Output of a DFT surrogate for materials that may not exist

ScPd3 contact on Ge(111) / ML-r2SCAN with HSE06 band edges (remark: this method failed a lab check) / electron Schottky barrier: 0.58 eV
Nb3Te contact on AlN(000-1) / ML-r2SCAN with HSE06 band edges (remark: this method failed a lab check) / electron Schottky barrier: 2.22 eV
ZrPt3 contact on GaN(10-10) / ML-r2SCAN with HSE06 band edges (remark: this method failed a lab check) / electron Schottky barrier: 1.10 eV
Rh2P contact on BeTe(001) / ML-r2SCAN with HSE06 band edges (remark: this method failed a lab check) / electron Schottky barrier: 2.04 eV
Ni contact on Si(110) / ML-r2SCAN with HSE06 band edges (remark: this method failed a lab check) / electron Schottky barrier: 0.54 eV
RhO2 on 6H-SiC(0001) / ML-r2SCAN with HSE06 band edges (remark: this method failed a lab check) / electron Schottky barrier: 1.62 eV
Sr on β-Ga2O3(-201) / ML-r2SCAN with HSE06 band edges (remark: this method failed a lab check) / electron Schottky barrier: -0.32 eV
HfIr3 on Cd2SeTe(001) / ML-r2SCAN with HSE06 band edges (remark: this method failed a lab check) / electron Schottky barrier: 0.11 eV
Ca2In contact on CdS(000-1) / ML-r2SCAN with HSE06 band edges (remark: this method failed a lab check) / electron Schottky barrier: -0.17 eV
MnSi on diamond(001) / ML-r2SCAN with HSE06 band edges (remark: this method failed a lab check) / electron Schottky barrier: 4.33 eV
Ta3Au on Cd2SeTe(110) / ML-r2SCAN with HSE06 band edges (remark: this method failed a lab check) / electron Schottky barrier: -0.27 eV
ZrAg contact on ZnO(0001) / ML-r2SCAN with HSE06 band edges (remark: this method failed a lab check) / electron Schottky barrier: -0.58 eV
ScH2 contact on AlSb(110) / ML-r2SCAN with HSE06 band edges (remark: this method failed a lab check) / electron Schottky barrier: 0.80 eV
ErGa3 contact on 4H-SiC(0001) / ML-r2SCAN with HSE06 band edges (remark: this method failed a lab check; 4f levels left out) / electron Schottky barrier: 1.26 eV
TiSb contact on F-terminated diamond(001) / ML-r2SCAN with HSE06 band edges (remark: this method failed a lab check) / electron Schottky barrier: 0.76 eV
ZrRh3 on GaAs(110) / ML-r2SCAN with HSE06 band edges (remark: this method failed a lab check) / electron Schottky barrier: 0.57 eV